Output of a DFT surrogate for possibly hypothetical materials (not calculations)

Bi2SiO4 (No. 227) | ML-r²SCAN+U | hole mass: 0.74 m_e
Ag2AuPS4 (No. 42), S interstitial migration, path: the easiest | ML-r²SCAN on a learned potential's paths | migration barrier: 0.51 eV
Fd-3m Ge(111) grown on I-42m Cu2CdSnS4(103) | ML-r²SCAN+rVV10 with HSE06 band edges | valence offset (film less substrate): 0.67 eV
BaZr2VS4N(110) slab (No. 9) | ML-r²SCAN+rVV10 | surface energy: 0.90 J/m2
Sc6AlInS12 (No. 148) | ML-HSE06 | estimated band gap: 2.43 eV
PdCu3/CdS(0001) stack | ML-r²SCAN | interface energy: 0.78 J/m²
KAs3O5 (No. 115) | ML-r²SCAN (remark: without LO-TO splitting) | top optical phonon: 857 cm-1
Rh(001)–LaScO3(001) interface | ML-r²SCAN+rVV10 with HSE06 band edges | electron barrier: 2.72 eV
Mg2MnInFeAg (P42/nnm) | ML-LDA | estimated band gap: 0.00 eV
OsSi2 (Pmmn) | ML-r²SCAN | bulk modulus: 218 GPa
P63/mmc Tm(10-10) contact to P3121 AlPO4(0001) | ML-r²SCAN+rVV10 with HSE06 band edges (remark: this method failed a lab check; 4f levels left out) | electron barrier: 2.10 eV
La6RuBe2 (No. 14) | ML-r²SCAN | estimated band gap: 0.00 eV
Fr2NaAcBr6 (No. 8) | ML-HSE06 | estimated band gap: 5.32 eV
Ag7PSe6 (No. 198), Se vacancy, growth conditions giving the lowest defect formation energy | ML-r²SCAN with HSE06 band edges (remark: further charges may be stable) | formation energy with Fermi level in mid gap: 0.86 eV
CsLaFe4As4 (P4/mmm), (110) surface | ML-r²SCAN | surface energy: 0.74 J/m2
Zn3SiP2Br4 (P-4m2) | ML-r²SCAN+rVV10 | mean electron mass: 0.34 m_e
Cs2AlOHF5 (P2) | ML-r²SCAN+rVV10 | hole mass: 28.2 m_e
1L ZrS3/PtTe | ML-r²SCAN+rVV10 | unrelaxed work of separation: 0.30 J/m²
K3(TeO3)I (No. 143) | ML-HSE06 | estimated band gap: 4.88 eV
amorphous Co59Fe26P15 | ML-r²SCAN (remark: a learned potential made the glass) | density: 7.98 g/cm³
GeNb2Hf4S12 (No. 58) | ML-r²SCAN+rVV10 | bulk modulus: 43.0 GPa
amorphous Se53Y47 oxide | ML-HSE06 (remark: a learned potential made the glass) | estimated gap with tail states: 4.58 eV
MoNi3/6H-SiC(000-1) stack | ML-r²SCAN with HSE06 band edges (remark: this method failed a lab check) | electron barrier: 1.19 eV
Ti3IrCu2 (No. 65) | ML-r²SCAN | bulk modulus: 168 GPa
R-3m PdCoO2(0001) on a R-3m KYS2(10-14) substrate | ML-r²SCAN+rVV10 (remark: this method failed a lab check) | work of separation: 1.94 J/m²
Ta3In6SBr10Cl3 (No. 156) | ML-r²SCAN and r²SCAN+rVV10 | electronic permittivity: 5.74
CdIn2P2Te (No. 44) | ML-HSE06 | electronic permittivity: 8.8
HfSiLaON glass (20.4 at.% Hf, 13.9 at.% Si, 4.2 at.% La, 34.4 at.% O and 27 at.% N) | ML-r²SCAN+rVV10 (remark: a learned potential made the glass) | density: 7.14 g/cm³
Hf6Ti8InN10 (No. 99), migration of the N vacancy, path: the easiest | ML-r²SCAN on a learned potential's paths | migration barrier: 2.79 eV
WSCl4 (Pca21) | ML-HSE06 | estimated band gap: 2.79 eV
P213 CoSi(100) on a Pnma Ca2Sn(001) substrate | ML-r²SCAN+rVV10 (remark: this method failed a lab check) | work of separation: 1.86 J/m²
Te2Ge (Pnma) | ML-r²SCAN (remark: without LO-TO splitting) | top optical phonon: 228 cm-1